Estimates, from a fitted model

For each compound: ML-estimated energy of formation [eV/atom]; ML-estimated highest optical phonon frequency [cm⁻¹]; ML-estimated Debye temperature [kelvin]; ML-estimated linear expansion coefficient [×10⁻⁶ K⁻¹]
Li<sub>5</sub>O<sub>14</sub>Sb<sub>3</sub>Te<sub>2</sub>, -1.78 798 400 19.5
HSbO2 [Ibam], -1.23 1958 250 18.2
MgReH9, -0.07 2242 350 26.0
N<sub>6</sub>Zn<sub>2</sub>, 0.43 2159 280 22.6
Ag<sub>2</sub>KSe<sub>2</sub>, -0.56 180 170 29.2
NiYb [Pm-3m], -0.34 168 200 16.8
praseodymium borate (PrBO<sub>3</sub>) [Pnma], -3.40 1273 470 13.7
NaCuS, -0.81 283 320 25.6
C<sub>3</sub>HfMg<sub>4</sub>, -0.29 612 560 10.0
CMnS<sub>3</sub>, -0.44 1085 290 14.6
Cu<sub>2</sub>Ti, -0.11 275 370 13.2
Gd<sub>0.7</sub>Sm<sub>0.3</sub>CoS<sub>2.968</sub>, -1.42 372 330 12.5
thallium(III) selenide (Tl<sub>2</sub>Se<sub>3</sub>), -0.23 221 130 20.4
Cs<sub>3</sub>KO<sub>4</sub>Sn [I4<sub>1</sub>/a], -1.77 608 180 23.2
CrO<sub>10</sub>Ti<sub>2</sub>Yb<sub>3</sub>, -3.42 762 500 8.1
iron(III) iodide (FeI<sub>3</sub>), -0.30 214 120 28.2